Machine-learning estimates, not calculations

{"formula": "PdSi (101) [Pnma] on a Ca3BN3 (110) [P4/mmm] substrate", "xc": "ML-predicted r2SCAN+rVV10", "remark": "this method failed a lab check: work of separation", "work of separation [J/m²]": 1.47}
{"formula": "FePt (001) [P4/mmm] on a VRh3 (110) [Pm-3m] substrate", "xc": "ML-predicted r2SCAN+rVV10", "work of separation [J/m²]": 5.3}
{"formula": "TiB (001) [Pnma] on a Sm2O2S (01-11) [P-3m1] substrate", "xc": "ML-predicted r2SCAN+rVV10", "remark": "this method failed a lab check: work of separation", "work of separation [J/m²]": 2.13}
{"formula": "Cu2CdGeTe4 (001) [I-42m] on a ThOSe (001) [P4/nmm] substrate", "xc": "ML-predicted r2SCAN+rVV10", "work of separation [J/m²]": 0.31}
{"formula": "Ba2PbO4 (110) [I4/mmm] on a RbLuO2 (0001) [R-3m] substrate", "xc": "ML-predicted r2SCAN+rVV10", "work of separation [J/m²]": 0.51}
{"formula": "YbPd (111) [Pm-3m] on a HfTe2 (0001) [P-3m1] substrate", "xc": "ML-predicted r2SCAN+rVV10", "work of separation [J/m²]": 1.39}
{"formula": "Ir (100) [Fm-3m] on a Zr2Ni (211) [I4/mcm] substrate", "xc": "ML-predicted r2SCAN+rVV10", "work of separation [J/m²]": 6.12}
{"formula": "Pm-3m RuAl(110) on I-4 Ni3P(110)", "xc": "ML-predicted r2SCAN+rVV10", "work of separation [J/m²]": 3.55}
{"formula": "MgGeP2 (001) [I-42d] on a ZnGa2O4 (100) [Fd-3m] substrate", "xc": "ML-predicted r2SCAN+rVV10", "work of separation [J/m²]": 2.47}
{"formula": "Mg2V2O7 (010) [P-1] on a KSnAs (10-10) [P63mc] substrate", "xc": "ML-predicted r2SCAN+rVV10", "work of separation [J/m²]": 0.65}
{"formula": "TiTe2 (0001) [P-3m1] on a TeO2 (110) [P41212] substrate", "xc": "ML-predicted r2SCAN+rVV10", "remark": "this method failed a lab check: work of separation", "work of separation [J/m²]": 0.21}
{"formula": "Pa-3 PdSb2(111) on I4/mmm TiH2(101)", "xc": "ML-predicted r2SCAN+rVV10", "work of separation [J/m²]": 1.62}